Surrogate-model predictions

Compound, Symmetry, Case, Method, Result
monoclinic IGZO, P2/m, "Te(O)–N(i) center, an ordered alloy", estimated HSE06 hybrid DFT, E_bind (isolated defects minus complex) for (Te(O)-N(i))^- formed from Te(O)^0 + N(i)^- 0.09 eV
rutile tin dioxide, -, Ta(Sn)–Be(i) center, surrogate HSE06 hybrid DFT, E_bind (isolated defects minus complex) for (Ta(Sn)-Be(i))^3+ formed from Ta(Sn)^+ + Be(i)^2+ -0.67 eV
monoclinic HfO2, P21/c, interstitial K next to interstitial Ni, ML-predicted HSE06 hybrid DFT, E_bind (isolated defects minus complex) for (K(i)-Ni(i))^2+ formed from K(i)^+ + Ni(i)^+ -0.14 eV
CuAu-I ordered In0.5Ga0.5As, -, "Be(Ga)–Ca(In) center, an ordered alloy", ML-estimated HSE06 hybrid DFT, E_bind (isolated defects minus complex) for neutral defects 0.02 eV
zinc oxide, -, La(Zn)–Ta(Zn) center, ML-estimated HSE06 hybrid DFT, E_bind (isolated defects minus complex) for (La(Zn)-Ta(Zn))^+ formed from La(Zn)^+ + Ta(Zn)^+ + e⁻ -0.2 eV
gallium nitride, -, Sn(Ga)–Li(i) center, ML-estimated HSE06 hybrid DFT, E_bind (isolated defects minus complex) for (Sn(Ga)-Li(i))^0 formed from Sn(Ga)^+ + Li(i)^+ + 2 e⁻ -0.13 eV
aluminum nitride, -, Be(Al)–Fe(Al) center, ML-HSE06 hybrid DFT, E_bind (isolated defects minus complex) for (Be(Al)-Fe(Al))^- formed from Be(Al)^- + Fe(Al)^0 0.11 eV
magnesium oxide, -, Sn(Mg)–Mg(i) center, surrogate HSE06 hybrid DFT, E_bind (isolated defects minus complex) for (Sn(Mg)-Mg(i))^+ formed from Sn(Mg)^0 + Mg(i)^+ 1.15 eV
cubic diamond (carbon), -, Si(C)–Sn(C) center, estimated HSE06 hybrid DFT, E_bind (isolated defects minus complex) for (Si(C)-Sn(C))^2+ formed from Si(C)^0 + Sn(C)^0 + 2 h⁺ -1.79 eV
silicon, -, Ag(Si)–V(Si) center, ML-estimated HSE06 hybrid DFT, E_bind (isolated defects minus complex) for EF at midgap 3.18 eV
cubic cuprous oxide, Pn-3m, Cl(O)–C(i) center, ML-predicted HSE06 hybrid DFT, E_bind (isolated defects minus complex) for neutral defects 0.82 eV
zinc-blende ZnS, F-43m, Ge(Zn)–Ti(Zn) center, estimated HSE06 hybrid DFT, E_bind (isolated defects minus complex) for (Ge(Zn)-Ti(Zn))^2+ formed from Ge(Zn)^+ + Ti(Zn)^+ 0.22 eV
indium phosphide, -, O(P)–Y(In) center, ML-estimated HSE06 hybrid DFT, E_bind (isolated defects minus complex) for (O(P)-Y(In))^0 formed from O(P)^0 + Y(In)^0 0.63 eV
4H-silicon carbide, -, Mo(C)–P(Si) center, ML-HSE06 hybrid DFT, E_bind (isolated defects minus complex) for (Mo(C)-P(Si))^2+ formed from Mo(C)^+ + P(Si)^+ 0.13 eV
α-quartz SiO2, P3221, interstitial C next to interstitial C, surrogate HSE06 hybrid DFT, E_bind (isolated defects minus complex) for EF at the VBM -2.5 eV
germanium, -, Cr(i)–N(i) center, estimated HSE06 hybrid DFT, E_bind (isolated defects minus complex) for neutral defects 1.72 eV
tungstenite (tungsten disulfide), P63/mmc, Be(i)–H(i) center, ML-predicted HSE06 hybrid DFT, E_bind (isolated defects minus complex) for neutral defects 1.45 eV
baddeleyite (zirconia), -, Re(Zr)–Y(Zr) center, ML-estimated HSE06 hybrid DFT, E_bind (isolated defects minus complex) for (Re(Zr)-Y(Zr))^2+ formed from Re(Zr)^3+ + Y(Zr)^- 0.71 eV
sinoite (disilicon dinitride oxide), -, La(Si)–C(i) center, surrogate HSE06 hybrid DFT, E_bind (isolated defects minus complex) for EF at the CBM -0.75 eV
gallium antimonide, -, F(Sb)–Ni(i) center, ML-estimated HSE06 hybrid DFT, E_bind (isolated defects minus complex) for (F(Sb)-Ni(i))^2- formed from F(Sb)^2- + Ni(i)^0 0.61 eV
CaF2, Fm-3m, Re on Ca's site next to Sc on Ca's site, ML-estimated HSE06 hybrid DFT, E_bind (isolated defects minus complex) for (Re(Ca)-Sc(Ca))^+ formed from Re(Ca)^0 + Sc(Ca)^+ 0.29 eV
α-alumina, -, F(O)–S(O) center, ML-predicted HSE06 hybrid DFT, E_bind (isolated defects minus complex) for (F(O)-S(O))^3+ formed from F(O)^+ + S(O)^2+ -0.37 eV
monoclinic gallium oxide, -, C(O)–Sr(Ga) center, ML-estimated HSE06 hybrid DFT, E_bind (isolated defects minus complex) for neutral defects 2 eV
monoclinic ordered Hf0.5Zr0.5O2, Pc, "C(O)–Cu(i) center, an ordered alloy", ML-predicted HSE06 hybrid DFT, E_bind (isolated defects minus complex) for (C(O)-Cu(i))^3+ formed from C(O)^2+ + Cu(i)^+ 0.49 eV